Within ML-r2SCAN meta-GGA, a W3Mo electrode on a-ZrO2, with 4.5 interfacial O atoms per nm² (remark: a learned potential made the glass; this method failed a lab check) is found to have an EWF of 4.16 eV.

Within ML-r2SCAN meta-GGA, a Sc electrode on a-Al2O3, with 4.5 interfacial O atoms per nm² (remark: a learned potential made the glass; this method failed a lab check) is found to have an EWF of 3.31 eV.

Within ML-r2SCAN meta-GGA, a Tl3W electrode on a-SiO2 (remark: a learned potential made the glass; this method failed a lab check) is found to have an EWF of 3.75 eV.

Within ML-r2SCAN meta-GGA, a WHf electrode on a-SiO2 (remark: a learned potential made the glass; this method failed a lab check) is found to have an EWF of 3.79 eV.

Within ML-r2SCAN meta-GGA, Tc3Pt on amorphous HfO2 (remark: a learned potential made the glass; this method failed a lab check) is found to have an EWF of 4.30 eV.

a BiSc electrode on a-HfO2 was studied in ML-r2SCAN meta-GGA (remark: a learned potential made the glass; this method failed a lab check), where its EWF equals 3.40 eV.

Within ML-r2SCAN meta-GGA, a Re3Mo electrode on a-ZrO2 (remark: a learned potential made the glass; this method failed a lab check) is found to have an EWF of 4.16 eV.

Within ML-r2SCAN meta-GGA, an IrZn electrode on a-ZrO2 (remark: a learned potential made the glass; this method failed a lab check) is found to have an EWF of 4.08 eV.